Properties predicted by machine learning for real and hypothetical materials (not first-principles results):

Sn2K4Cs2O5(001) slab (space group No. 136) by ML-r2SCAN -> E_vac − E_VBM 2.21 eV
Ge3O3N2 (space group Cmc21), (100) surface by ML-r2SCAN -> E_vac − E_VBM 7.35 eV
HgAlPbO5H(210) slab (space group No. 62) by ML-r2SCAN -> E_vac − E_VBM 6.38 eV
Tl2Zr2O5 (space group C2), (50-1) surface by ML-r2SCAN -> E_vac − E_VBM 5.34 eV
Si13Ge7As5(11-20) slab (space group No. 164) by ML-r2SCAN -> E_vac − E_VBM 5.06 eV
ThAgAsTe(001) slab (space group No. 129) by ML-r2SCAN -> E_vac − E_VBM 5.08 eV
ErCs4P4IO13(10-12) slab (space group No. 187) by ML-r2SCAN+U (remark: 4f levels left out) -> E_vac − E_VBM 4.64 eV
CdMg2OSe2(10-10) slab (space group No. 186) by ML-r2SCAN+rVV10 -> E_vac − E_VBM 6.03 eV
Bi3Ga4YTe12(01-14) slab (space group No. 164) by ML-r2SCAN -> E_vac − E_VBM 5.29 eV
Gd2NCl3 (space group P-1), (010) surface by ML-r2SCAN -> E_vac − E_VBM 6.66 eV
Li3AgTa2Sb2O12 (space group Pn-3), (100) surface by ML-r2SCAN -> E_vac − E_VBM 5.60 eV
Ba2TiO4 (space group P21/c), (001) surface by ML-r2SCAN -> E_vac − E_VBM 4.25 eV
CaSrRaBaTe4(001) slab (space group No. 78) by ML-r2SCAN -> E_vac − E_VBM 4.44 eV
HgAl2GeN4 (space group Cmc21), (110) surface by ML-r2SCAN -> E_vac − E_VBM 5.63 eV
FeBiN2(101) slab (space group No. 6) by ML-r2SCAN+rVV10 -> E_vac − E_VBM 4.23 eV
AcThPaO6 (space group Imm2), (100) surface by ML-r2SCAN -> E_vac − E_VBM 5.45 eV